formula	method	remark	formation energy [eV per atom]
amorphous Ge16Ga5Te79	ML-r2SCAN+D3	a learned potential made the glass	0.04
amorphous Ga13Sb43Te10Se34	ML-r2SCAN+D3	a learned potential made the glass	-0.19
amorphous 93GeO2·7Al2O3	ML-r2SCAN	a learned potential made the glass	-2.21
amorphous Ge38Se50S12	ML-r2SCAN+D3	a learned potential made the glass	-0.19
amorphous Si0.81Sc0.19O1.362N0.362	ML-r2SCAN	a learned potential made the glass	-2.59
amorphous Ga26Ge17S57	ML-r2SCAN+D3	a learned potential made the glass	-0.52
amorphous Si62Sc30La8 oxynitride with 23% N	ML-r2SCAN	a learned potential made the glass	-2.74
amorphous Ge11Si9As13Se67	ML-r2SCAN+D3	a learned potential made the glass	-0.17
amorphous Ge18Si36Te21Se25	ML-r2SCAN+D3	a learned potential made the glass	-0.07
amorphous 63.9SiO2·25.2Al2O3·10.9Y2O3	ML-r2SCAN	a learned potential made the glass	-3.13
amorphous As oxynitride with 35% N	ML-r2SCAN	a learned potential made the glass	-1.20
amorphous Ge15Si4Te57S24	ML-r2SCAN+D3	a learned potential made the glass	-0.07
amorphous Si0.55Al0.45O1.041N0.49	ML-r2SCAN	a learned potential made the glass	-2.32
amorphous Si0.58Mg0.38Ti0.04O1.281N0.226	ML-r2SCAN	a learned potential made the glass	-2.62
amorphous Si0.58Mg0.33La0.05Ti0.04O0.857N0.525	ML-r2SCAN	a learned potential made the glass	-2.24
amorphous Ga3As31Te66	ML-r2SCAN+D3	a learned potential made the glass	0.10
amorphous Si0.48Al0.4Ca0.12O0.966N0.476	ML-r2SCAN	a learned potential made the glass	-2.39
amorphous Si54Ti46 oxynitride with 33% N	ML-r2SCAN	a learned potential made the glass	-2.26
amorphous Ge34Se53S13	ML-r2SCAN+D3	a learned potential made the glass	-0.19
amorphous Si51Sr38Ta11 oxide	ML-r2SCAN	a learned potential made the glass	-3.11
amorphous 44.2La2O3·22.5Al2O3·33.3SiO2	ML-r2SCAN	a learned potential made the glass	-3.44
amorphous Ge50Si16S34	ML-r2SCAN+D3	a learned potential made the glass	-0.15
amorphous Ga27S73	ML-r2SCAN+D3	a learned potential made the glass	-0.36
amorphous Al0.8Sc0.2O0.965N0.357	ML-r2SCAN	a learned potential made the glass	-2.65
amorphous Ge6Si18As26S50	ML-r2SCAN+D3	a learned potential made the glass	-0.33
amorphous Si0.52Al0.48O1.438N0.215	ML-r2SCAN	a learned potential made the glass	-2.72
amorphous 46Sc2O3·54SrO	ML-r2SCAN	a learned potential made the glass	-3.30
amorphous Ge29Te42S29	ML-r2SCAN+D3	a learned potential made the glass	-0.08
amorphous 97.4SiO2·2.6Y2O3	ML-r2SCAN	a learned potential made the glass	-2.95
amorphous 56.8SiO2·24.9MgO·9.5La2O3·8.9Al2O3	ML-r2SCAN	a learned potential made the glass	-3.11
amorphous 81.7SiO2·13.6La2O3·4.7Y2O3	ML-r2SCAN	a learned potential made the glass	-3.18
amorphous Mg0.66Si0.31Ta0.03O1.256N0.066	ML-r2SCAN	a learned potential made the glass	-2.81